Estimated by a model fitted to DFT

[ML-r²SCAN+rVV10] In (001)/AgInO₂ (011̄2) stack (remark: this method failed a lab check: work of separation): ideal work of separation = 1.07 J/m2
[ML-r²SCAN+rVV10] Fm-3m Th(111) on Pnma Fe3C(110): ideal work of separation = 3.44 J/m2
[ML-r²SCAN+rVV10] R-3m PdCoO2(01-12) on Fm-3m AcH2(110): ideal work of separation = 2.26 J/m2
[ML-r²SCAN+rVV10] CuPd (110) bonded to Mo₂N (100) (remark: this method has passed no lab check, and failed one on pairs that react): ideal work of separation = 3.27 J/m2